Machine-learning estimates, not calculations

La2SiO5(100) on a polar orthorhombic ZrO2(100) substrate by ML-estimated r²SCAN+rVV10 -> ideal work of separation (W_sep) 1.53 J/m2
NdPt2(110) on a Hf5Te4(110) substrate by ML-estimated r²SCAN+rVV10 -> ideal work of separation (W_sep) 2 J/m2
Mg3Nb6O11(11-20) on an InTaO4(110) substrate by ML-estimated r²SCAN+rVV10 -> ideal work of separation (W_sep) 2.09 J/m2
R-3c GaF3(01-12) on P21 Te2O5(001) by ML-estimated r²SCAN+rVV10 -> ideal work of separation (W_sep) 1.59 J/m2
Ag(111) on a Nb4O5(201) substrate by ML-estimated r²SCAN+rVV10 -> ideal work of separation (W_sep) 1.35 J/m2
rhombohedral BaTiO3(11-20) on a Cu2ZnGeSe4(101) substrate by ML-estimated r²SCAN+rVV10 -> ideal work of separation (W_sep) 0.75 J/m2
P63/mcm Nb5N6(0001) on P6/mmm AlB2(0001) by ML-estimated r²SCAN+rVV10 -> ideal work of separation (W_sep) 3.18 J/m2
Bi2GeO5(100) on a TlCl(100) substrate by ML-estimated r²SCAN+rVV10 -> ideal work of separation (W_sep) 0.31 J/m2
C2 Ni5Ge3(110) on Fm-3m ScS(100) by ML-estimated r²SCAN+rVV10 -> ideal work of separation (W_sep) 1.85 J/m2
Co2Si(100) on a LuPd(110) substrate by ML-estimated r²SCAN+rVV10 -> ideal work of separation (W_sep) 3.8 J/m2
P3121 AlPO4(0001) on Pnnm CaBr2(110) by ML-estimated r²SCAN+rVV10 -> ideal work of separation (W_sep) 0.59 J/m2
P(010) on a Cu3TaS4(110) substrate by ML-estimated r²SCAN+rVV10 -> ideal work of separation (W_sep) 0.55 J/m2
V3B4(110) on a SiC2N4(100) substrate by ML-estimated r²SCAN+rVV10 (remark: this method failed a lab check: work of separation) -> ideal work of separation (W_sep) 1.72 J/m2
MoC(10-10) on a LaYO3(001) substrate by ML-estimated r²SCAN+rVV10 (remark: this method failed a lab check: work of separation) -> ideal work of separation (W_sep) 1.74 J/m2
AlP(110) on a KCl(110) substrate by ML-estimated r²SCAN+rVV10 -> ideal work of separation (W_sep) 0.36 J/m2
P63/mmc PdTe(10-10) on Cmcm ZrGe2(021) by ML-estimated r²SCAN+rVV10 -> ideal work of separation (W_sep) 1.2 J/m2
PdGa(111) on a SrZn2P2(0001) substrate by ML-estimated r²SCAN+rVV10 (remark: this method failed a lab check: work of separation) -> ideal work of separation (W_sep) 1.97 J/m2
TiW(110) [bcc (110)] on a ZnSiAs2(110) substrate by ML-estimated r²SCAN+rVV10 (remark: this method failed a lab check: work of separation) -> ideal work of separation (W_sep) 2.9 J/m2
Os(0001)–Ti-terminated CaTiO3(010) interface by ML-estimated r²SCAN+rVV10 (remark: this method failed a lab check: a work of adhesion's change between two substrates) -> separation work 1.67 J/m2
SrHg(110) on a LuN(100) substrate by ML-estimated r²SCAN+rVV10 (remark: this method failed a lab check: work of separation) -> ideal work of separation (W_sep) 0.9 J/m2
SrPd2(111) on an Al(100) substrate by ML-estimated r²SCAN+rVV10 -> ideal work of separation (W_sep) 2.29 J/m2
ZrH2(101) on an InSb(100) substrate by ML-estimated r²SCAN+rVV10 (remark: this method failed a lab check: work of separation) -> ideal work of separation (W_sep) 1.18 J/m2
VTc(111) on a Bi2O2Se(103) substrate by ML-estimated r²SCAN+rVV10 (remark: this method failed a lab check: work of separation) -> ideal work of separation (W_sep) 2.6 J/m2
TiW(100) [bcc (100)] on a NbPd3(101) substrate by ML-estimated r²SCAN+rVV10 -> ideal work of separation (W_sep) 4.63 J/m2
Y3Ge5(001) on a NbP(001) substrate by ML-estimated r²SCAN+rVV10 -> ideal work of separation (W_sep) 3.22 J/m2
Ti5Se4(110) on a SnO(001) substrate by ML-estimated r²SCAN+rVV10 (remark: this method failed a lab check: work of separation) -> ideal work of separation (W_sep) 0.44 J/m2
Ca(001)–HfGeO4(112) interface by ML-estimated r²SCAN+rVV10 (remark: this method failed a lab check: a work of adhesion's change between two substrates) -> separation work 2.72 J/m2
R3m InSe(0001) on Pm-3m RbAu(110) by ML-estimated r²SCAN+rVV10 -> ideal work of separation (W_sep) 0.3 J/m2
Al(111)–tetragonal zirconia-structured ZrO2(101) interface by ML-estimated r²SCAN+rVV10 (remark: this method failed a lab check: a work of adhesion's change between two substrates) -> separation work 1.02 J/m2
R-3m Pt2Te3(0001) on Fd-3m LaMg2(111) by ML-estimated r²SCAN+rVV10 -> ideal work of separation (W_sep) 1.55 J/m2
Ca(100) on a SrAl4O7(110) substrate by ML-estimated r²SCAN+rVV10 (remark: this method failed a lab check: work of separation) -> ideal work of separation (W_sep) 1.74 J/m2
LaNi2(110) on a LiTl(110) substrate by ML-estimated r²SCAN+rVV10 -> ideal work of separation (W_sep) 1.69 J/m2